# Predictions of a model fitted to DFT for real and hypothetical materials (not calculations)

When the (211) surface of YTh2Sn2S3 in I4/mmm is calculated with ML-RPBE, the hydrogen adsorption energy calculated with the RPBE functional is -0.24 eV. When LiScTiO<sub>4</sub> in P-1 is calculated with ML-r2SCAN, the estimated bandgap is 3.78 eV.